Surrogate-model predictions

Task: estimate the ML-estimated HSE06 result for the +1 state of Re interstitial in ZnTe (F-43m) (zinc-blende).
Answer: migration energy 1.14 eV

Task: estimate the ML-predicted r2SCAN result for C atom at an interstitial site carrying total charge +4 in CdTe (F-43m) (zinc-blende).
Answer: activation energy for migration 1.22 eV

Q: What does ML-hybrid DFT (HSE06) give for vanadium diffusing interstitially in cubic carborundum (#216) (3C, q=+2)?
A: The migration barrier is 2.9 eV.

Q: What does ML-predicted HSE06 give for Na migration by the interstitial mechanism in ZrO2 (P21/c) (monoclinic, charge +1)?
A: The long-range migration barrier is 2.3 eV.